{"formula": "InxGa1−xAs (x = 0.5625)/InAs1−xPx (x = 0.4375) interface on In0.25Al0.75As(001)", "xc": "ML-HSE06+SOC", "remark": "this method failed a lab check", "ΔEv (In0.5625Ga0.4375As relative to InAs0.5625P0.4375) [eV]": 0.10}
{"formula": "GaAs1−xSbx (x = 0.625)/indium phosphide interface on GaSb(001)", "xc": "ML-HSE06+SOC", "remark": "this method failed a lab check", "ΔEv (GaAs0.375Sb0.625 relative to InP) [eV]": 0.72}
{"formula": "HgxCd1−xS (x = 0.5)/indium phosphide interface on GaAs(001)", "xc": "ML-HSE06+SOC", "remark": "this method failed a lab check", "ΔEv (Hg0.5Cd0.5S relative to InP) [eV]": -0.52}
{"formula": "AlP1−xSbx (x = 0.625)/InxAl1−xAs (x = 0.375) interface on In0.9375Al0.0625P(001)", "xc": "ML-HSE06+SOC", "remark": "this method failed a lab check", "ΔEv (AlP0.375Sb0.625 relative to In0.375Al0.625As) [eV]": 0.37}
{"formula": "Zn0.6875Cd0.3125S0.8125Te0.1875/Hg0.5625Zn0.4375S on GaAs(110)", "xc": "ML-HSE06+SOC", "remark": "this method failed a lab check", "ΔEv (Zn0.6875Cd0.3125S0.8125Te0.1875 relative to Hg0.5625Zn0.4375S) [eV]": 0.21}
{"formula": "ZnSe1−xTex (x = 0.875)/indium arsenide interface on GaSb(001)", "xc": "ML-HSE06+SOC", "remark": "this method failed a lab check", "ΔEv (ZnSe0.125Te0.875 relative to InAs) [eV]": -0.11}
{"formula": "AlxGa1−xSb (x = 0.8125)/In0.625Al0.375As0.8125Sb0.1875 interface on InP(001)", "xc": "ML-HSE06+SOC", "remark": "this method failed a lab check", "ΔEv (Al0.8125Ga0.1875Sb relative to In0.625Al0.375As0.8125Sb0.1875) [eV]": 0.43}
{"formula": "In0.3125Al0.625Ga0.0625P/gallium arsenide interface on GaAs(110)", "xc": "ML-HSE06+SOC", "remark": "this method failed a lab check", "ΔEv (In0.3125Al0.625Ga0.0625P relative to GaAs) [eV]": -0.79}
{"formula": "ZnS0.6875Te0.3125/Al0.1875Ga0.8125As on Ge(110)", "xc": "ML-HSE06+SOC", "remark": "this method failed a lab check", "ΔEv (ZnS0.6875Te0.3125 relative to Al0.1875Ga0.8125As) [eV]": -0.52}
{"formula": "AlxGa1−xN (x = 0.0625)/In0.0625Al0.3125Ga0.625N interface on GaN(0001)", "xc": "ML-HSE06+SOC", "remark": "this method failed a lab check", "ΔEv (Al0.0625Ga0.9375N relative to In0.0625Al0.3125Ga0.625N) [eV]": 0.08}
{"formula": "AlAs1−xSbx (x = 0.4375)/Hg0.625Zn0.1875Mg0.1875S interface on InP(110)", "xc": "ML-HSE06+SOC", "remark": "this method failed a lab check", "ΔEv (AlAs0.5625Sb0.4375 relative to Hg0.625Zn0.1875Mg0.1875S) [eV]": 0.98}
{"formula": "In0.5625Al0.125Ga0.3125As/In0.1875Al0.5Ga0.3125As0.375P0.625 on InP(001)", "xc": "ML-HSE06+SOC", "remark": "this method failed a lab check", "ΔEv (In0.5625Al0.125Ga0.3125As relative to In0.1875Al0.5Ga0.3125As0.375P0.625) [eV]": 0.23}
{"formula": "In0.8125Ga0.1875As0.9375P0.0625/GaSb on In0.25Al0.75Sb(110)", "xc": "ML-HSE06+SOC", "remark": "this method failed a lab check", "ΔEv (In0.8125Ga0.1875As0.9375P0.0625 relative to GaSb) [eV]": -0.48}
{"formula": "InxAl1−xSb (x = 0.0625)/AlAs1−xSbx (x = 0.9375) interface on In0.375Al0.625Sb(001)", "xc": "ML-HSE06+SOC", "remark": "this method failed a lab check", "ΔEv (In0.0625Al0.9375Sb relative to AlAs0.0625Sb0.9375) [eV]": 0.01}
{"formula": "Al0.1875Ga0.8125P/AlAs0.5P0.5 on GaAs(001)", "xc": "ML-HSE06+SOC", "remark": "this method failed a lab check", "ΔEv (Al0.1875Ga0.8125P relative to AlAs0.5P0.5) [eV]": 0.34}
{"formula": "AlAs1−xPx (x = 0.1875)/InxAl1−xP (x = 0.5) interface on GaAs(110)", "xc": "ML-HSE06+SOC", "remark": "this method failed a lab check", "ΔEv (AlAs0.8125P0.1875 relative to In0.5Al0.5P) [eV]": 0.13}
{"formula": "AlxGa1−xAs (x = 0.0625)/Al0.5625Ga0.4375As0.6875Sb0.3125 interface on GaAs(001)", "xc": "ML-HSE06+SOC", "remark": "this method failed a lab check", "ΔEv (Al0.0625Ga0.9375As relative to Al0.5625Ga0.4375As0.6875Sb0.3125) [eV]": -0.26}
{"formula": "InxGa1−xP (x = 0.5625)/AlAs1−xPx (x = 0.6875) interface on In0.125Al0.875As(001)", "xc": "ML-HSE06+SOC", "remark": "this method failed a lab check", "ΔEv (In0.5625Ga0.4375P relative to AlAs0.3125P0.6875) [eV]": 0.25}
{"formula": "Al0.625Ga0.375As0.9375Sb0.0625/zinc telluride interface on Ge(001)", "xc": "ML-HSE06+SOC", "remark": "this method failed a lab check", "ΔEv (Al0.625Ga0.375As0.9375Sb0.0625 relative to ZnTe) [eV]": -0.48}
{"formula": "Al0.1875Ga0.8125As0.125Sb0.875/In0.5Al0.25Ga0.25As0.5625Sb0.4375 interface on Al0.125Ga0.875Sb(001)", "xc": "ML-HSE06+SOC", "remark": "this method failed a lab check", "ΔEv (Al0.1875Ga0.8125As0.125Sb0.875 relative to In0.5Al0.25Ga0.25As0.5625Sb0.4375) [eV]": 0.27}
{"formula": "In0.625Ga0.375As/In0.6875Ga0.3125As on In0.8125Al0.1875As(001)", "xc": "ML-HSE06+SOC", "remark": "this method failed a lab check", "ΔEv (In0.625Ga0.375As relative to In0.6875Ga0.3125As) [eV]": 0.02}
{"formula": "In0.5625Al0.0625Ga0.375As/InxAl1−xAs (x = 0.75) interface on InP(001)", "xc": "ML-HSE06+SOC", "remark": "this method failed a lab check", "ΔEv (In0.5625Al0.0625Ga0.375As relative to In0.75Al0.25As) [eV]": 0.04}
{"formula": "InxGa1−xAs (x = 0.3125)/gallium arsenide interface on GaAs0.75Sb0.25(001)", "xc": "ML-HSE06+SOC", "remark": "this method failed a lab check", "ΔEv (In0.3125Ga0.6875As relative to GaAs) [eV]": -0.04}
{"formula": "InxAl1−xAs (x = 0.375)/InxAl1−xAs (x = 0.5625) interface on InP(110)", "xc": "ML-HSE06+SOC", "remark": "this method failed a lab check", "ΔEv (In0.375Al0.625As relative to In0.5625Al0.4375As) [eV]": -0.07}